Properties predicted by machine learning:

Q: What does ML-r2SCAN give for As2 Bi24 O41 (P222)?
A: The electron effective mass is 0.61 m0.

Task: estimate the ML-r²SCAN+U result for K2BaMnV2O8 (P-3m1).
Answer: electron effective mass 4.1 m0

Task: estimate the ML-r2SCAN result for Bi1 O2 S1 Y1 (P2_1/m).
Answer: electron effective mass 0.76 m0

Q: What does ML-r²SCAN+rVV10 give for BGGS (P3)?
A: The electron effective mass is 0.78 m0.

Task: estimate the ML-r²SCAN+rVV10 result for As1 K3 Se6 Ta1 Tl3 (C2/m).
Answer: electron effective mass 0.90 m0

Task: estimate the ML-r2SCAN result for Li3Zn(CO3)(VO4) (P21).
Answer: electron effective mass 14.2 m0

Q: What does ML-r2SCAN give for lithium metagermanate (Cmc2_1)?
A: The electron effective mass is 0.53 m0.

Q: What does ML-r²SCAN+rVV10 give for Cl10 K4 O1 Os2 (Pbca)?
A: The electron effective mass is 27.5 m0.